Approximate values: calculated results with some random noise added.

If approximate r²SCAN is used for W migration by the interstitial mechanism in HfSiO4 (I41/amd, zircon-type, charge +2, unpaired electrons: 2), the resulting activation barrier for 3D migration (upper bound) is about 3.41 eV.
For reference, the approximate HSE06 charge-state transition level (+2/0) referenced to the VBM for a vacancy–hafnium defect pair (V_O–Hf_Ge) in α-quartz GeO2 (P3121) is 2.88 eV.
For a nitrogen–aluminum defect pair (N_O–Al_Si) in hafnon (HfSiO4) (remark: Al_Si–N_O(+4) has rearranged away from the named sites), the approximate HSE06 charge-state transition level (+4/+3) referenced to the VBM is about 1.5 eV.
The entry for Hf_i migration in bulk 2H-WS2 (neutral) (remark: In r2SCAN a form with the displaced host atom further from the guest, or the host further rearranged, lies up to 0.2 eV below the lowest compact form; If the spin changes on the way, to 2 unpaired electrons, the barrier in r2SCAN could be as low as 0.64 eV; If the spin changes on the way, to 2 unpaired electrons, the barrier in HSE06 could be as low as 0.69 eV) records the approximate HSE06 E_mig within the (0 0 1) plane as 0.39 eV.
The table lists the approximate r²SCAN dopant energy on the Al lattice site in the second AlN atomic layer from the interface, relative to the primary interface site for interfacial Fe occupying Al or Ga lattice sites in the AlN/GaN(0001) heterostructure (2.85×10¹⁴ per cm²) as 0.0 eV.
